Surrogate-model predictions

Compound  Symmetry  System  Method  Result
BN  F-43m  Ca in place of one B atom beside a Be atom occupying a B site  ML-predicted HSE06  reaction energy gain for Be_B(-1) + Ca_B(+1) + h⁺ → Be_B–Ca_B(+1) 1.42 eV
α-Al2O3  -  La in place of one Al atom beside Br at an O site  ML-HSE06  binding energy of the complex formed via Br_O(+1) + La_Al(+2) → Br_O–La_Al(+3) 0.39 eV
CuAu-I ordered InGaAs2  P-4m2  complex of Ca on the In site and a vacancy on the Ga site, an ordered alloy  ML-predicted HSE06  complex binding energy for total charge 0 0.4 eV
zinc-blende ZnTe  -  first-neighbour pair formed by one C atom in an interstitial position and Ti occupying one Zn site  surrogate HSE06  Fermi-level-dependent binding energy at mid-gap 0.79 eV
4H-SiC  -  substitutional Sn impurity at the Si site paired with a substitutional vanadium impurity at the Si site  estimated HSE06  binding energy of the complex (neutral defects, energy cost of separating the pair) 0.09 eV
2H-WS2  P63/mmc  substitutional As on the S sublattice next to La in place of one W atom  surrogate HSE06  Fermi-level-dependent binding energy at the valence band's top 0.85 eV
monoclinic ZrO2  P21/c  1NN complex of Sr substituting for Zr with P substituting for O  ML-predicted HSE06  neutral-state association energy 4.08 eV
zinc-blende BAs  -  nearest-neighbour configuration of the C-on-B substitution and one P atom in place of a host B atom  ML-estimated HSE06  binding energy (positive if they attract) (C_B(+1) + P_B(+1) → C_B–P_B(+2)) -0.17 eV
zinc-blende GaSb  -  first-neighbour pair formed by Cd occupying one Ga site and an interstitial N atom  estimated HSE06  defect-pair binding energy for Cd_Ga(-1) + N_i(+1) → Cd_Ga–N_i(0) 0.43 eV
periclase (MgO)  -  hydrogen interstitial beside zirconium in place of one magnesium atom  estimated HSE06  E_B (neutral) 2.84 eV
polar orthorhombic HfO2  Pca21  nearest-neighbor pair of Ca on the Hf site and substitutional C on the O sublattice  ML-estimated HSE06  binding energy associated with C_O(-1) + Ca_Hf(-2) → C_O–Ca_Hf(-3) -0.42 eV
zinc-blende InP  -  interstitial Li beside Ga substituting for P  ML-estimated HSE06  pair binding energy for a Fermi level at the conduction band's bottom 0.81 eV
hafnon (HfSiO4)  -  Nb atom occupying a Hf site paired with Si at a Hf site  ML-HSE06  binding energy (positive if they attract) (Nb_Hf(+1) + Si_Hf(+1) → Nb_Hf–Si_Hf(+2)) -0.16 eV
rutile SnO2  -  antimony substituting for tin next to an extra, interstitial manganese atom  ML-predicted HSE06  charge-conserving binding energy for Sb_Sn(+1) + Mn_i(+4) → Sb_Sn–Mn_i(+5) -1.43 eV
rhombohedral LaAlO3  -  nearest-neighbor pair of interstitial hydrogen and titanium in place of one lanthanum atom  estimated HSE06  binding energy (positive if they attract) (between neutral defects) 2.06 eV
zinc-blende GaAs  F-43m  nearest-neighbour pair of one Be atom in place of a host Ga atom and the Sc_Ga substitutional defect  ML-HSE06  energy gain upon Be_Ga(-1) + Sc_Ga(0) → Be_Ga–Sc_Ga(-1) 0.03 eV
β-Ga2O3  -  substitutional C on the Ga site with Be substituting for Ga as its nearest neighbour  ML-estimated HSE06  binding energy for Be_Ga(+1) + C_Ga(+1) → Be_Ga–C_Ga(+2) 0.69 eV
Hf0.5Zr0.5O2 in hafnia's polar orthorhombic form, with Hf and Zr in alternate (001) planes  -  Ga_Hf-O_i complex  surrogate HSE06  binding energy (positive if they attract) (Ga_Hf(-3) + O_i(-2) → Ga_Hf–O_i(-5)) 0.01 eV
cubic Y2O3  Ia-3  La substituting for Y next to a single W atom replacing Y  ML-HSE06  charge-conserving binding energy for La_Y(0) + W_Y(0) → La_Y–W_Y(0) 0.23 eV
wurtzite GaN  P63mc  substitutional Mn on the Ga site with La substituting for Ga as its nearest neighbour  surrogate HSE06  binding energy of the pair in charge state +1 0.41 eV
α-quartz SiO2  P3221  interstitial Fe next to interstitial vanadium (V, which isn't a vacancy)  ML-estimated HSE06 hybrid DFT  E_bind ((Fe_{i}-vanadium_{i})[2+] formed from Fe_{i}[1+] + vanadium_{i}[1+], energy cost of separating the pair) -0.5 eV
quartz-type GeO2  -  interstitial Ge beside Ca at a Ge site  estimated HSE06  binding energy, neutral complex from neutral partners 7 eV
cubic Sc2O3  Ia-3  Mo on the Sc site next to Na on the Sc site  surrogate HSE06  complex binding energy for total charge -1 0.66 eV
sphalerite-type CdTe  -  complex of carbon replacing a cadmium atom and selenium on the tellurium site  ML-HSE06  binding energy of the pair in charge state 0 0.36 eV
zinc-blende ZnSe  -  Ni on Zn's site next to Si on Se's site  ML-predicted HSE06  binding energy of the pair in charge state -2 0.44 eV
orthorhombic Si2N2O  -  complex of a Sc_Si substitution and a V_N vacancy  ML-HSE06  energy gain upon Sc_Si(+1) + v_N(+1) → Sc_Si–v_N(+2) 3.21 eV
diamond  -  Na on the C sublattice directly beside one Cu atom in an interstitial position  ML-estimated HSE06  association energy for Na_C(0) + Cu_i(+1) → Na_C–Cu_i(+1) 3.03 eV
β-Si3N4  -  substitutional magnesium on the silicon sublattice paired with a beryllium atom at an interstitial site  ML-estimated HSE06  Fermi-level-dependent binding energy at the conduction band's bottom -0.26 eV
diamond cubic Si  Fd-3m  Ga_Si-Lu_Si complex  ML-HSE06  neutral-state association energy 1.36 eV
bulk 2H-MoS2  -  Nb substituting for Mo with a single Ag atom replacing Mo as its nearest neighbour  ML-HSE06  binding energy (positive if they attract) (Ag_Mo(-2) + Nb_Mo(-1) → Ag_Mo–Nb_Mo(-3)) -0.71 eV
wurtzite AlN  -  C_Al substitutional defect and substitutional Ga on the N site on neighbouring sites  ML-predicted HSE06  binding energy of the complex formed via C_Al(+1) + Ga_N(0) → C_Al–Ga_N(+1) 2.85 eV
bixbyite In2O3  -  nearest-neighbour pair of Br on the O sublattice and the F_O substitutional defect  ML-estimated HSE06  neutral binding energy -0.21 eV